# ML estimates (not calculations)

According to ML-r2SCAN, La8Cr15Si9 [I-42m] has an energy width ΔE of the hyperbolic window of 0.000 eV.